About these data: all values are estimated by a machine-learned model of the named method and are neither calculated nor measured. Some random noise has been added.

In ML-r2SCAN, the segregation energy per dopant atom associated with the Be-on-Si substitution at the boundary between Si(110) and a film of V3Sn (relaxed from COD 1540204) (remark: an idealized interface) is -2.13 eV.
We consider Mg at a site normally held by Ge at the boundary between Ge(111) and a film of Lu3Si5 (AlB2 type with ordered vacancies) (remark: an idealized interface), for which the ML-r2SCAN minimum segregation energy (interface minus semiconductor interior, at the most favourable site) is -2.5 eV.
At the ML-r2SCAN level, the solute segregation energy (energy with the dopant at its preferred interface site less that with it in the semiconductor) for interstitial Cr placed at the amorphous Ti0.6Zn0.4O1.6-on-SiGe(001) interface (remark: an idealized interface; a learned potential made the glass) is -1.2 eV.
Result for one Bi atom in place of a host Si atom at an interface site in the NbGe2 (CrSi2 type)/Si(111) stack (remark: an idealized interface), ML-r2SCAN level, solute segregation energy (energy with the dopant at its preferred interface site less that with it in the semiconductor): -1.6 eV.
Density functional theory with ML-r2SCAN puts the segregation energy per dopant atom for W on Si(001) with an interstitial W atom at the interface (remark: an idealized interface) at about -2.3 eV.
Within ML-r2SCAN, the segregation energy (best interface site versus semiconductor bulk, negative values favour pile-up) for In at a site normally held by Si at the junction of Er5Si3 and Si(001) (remark: an idealized interface) comes to -1.2 eV.
According to ML-r2SCAN, the segregation energy (energy change on moving the dopant from inside the semiconductor to its most stable interface site) for one Cu atom in an interstitial position located at the Ge(111)/TaGe2 boundary (remark: an idealized interface) equals -1.6 eV.
The segregation energy (final minus initial energy as the dopant leaves the semiconductor interior for the best interface site) that ML-r2SCAN assigns to substitutional N located at the Ge(001)/Sn boundary (remark: an idealized interface) is -1.5 eV.
For the segregation energy (final minus initial energy as the dopant leaves the semiconductor interior for the best interface site) of one Co atom in an interstitial position where NiGe (MnP type) meets Si(110) (remark: an idealized interface), ML-r2SCAN yields -2.1 eV.
The ML-r2SCAN data give the segregation energy (dopant energy at the best interface site minus that inside the semiconductor) for interstitial C at the interface between Lu5Si3 and Si(001) (remark: an idealized interface) as -2.3 eV.
The short answer is that the ML-r2SCAN segregation energy (final minus initial energy as the dopant leaves the semiconductor interior for the best interface site) for Be substituting for Si at the junction of Ni2Ga3 and Si(110) (remark: an idealized interface) is -1.67 eV.
The ML-r2SCAN value of the interface segregation energy for substitutional P where Gd3Si5 meets Si(110) (remark: an idealized interface) is -1.4 eV.
